Estimates, from a fitted model

# ML-estimated formation enthalpy [eV per atom]; ML-estimated shear modulus [GPa]; ML-estimated bulk modulus [gigapascals]; ML-estimated thermal conductivity [W/(cm K)]
InNi2As | -0.32, 45.4, 130, 0.245
NdNaRb2Br6 | -2.11, 8.0, 15, 0.0054
InErAsP | -0.92, 33.8, 71, 0.0333
SSnCo2 | -0.34, 62, 130, 0.054
AlYbS3 (Pnma) | -1.79, 32.9, 70, 0.0160
LuMn2 | -0.15, 56, 90, 0.056
AgLaCs2Cl6 | -2.19, 9.4, 24, 0.00418
Zr5S9 | -1.80, 27.0, 38, 0.078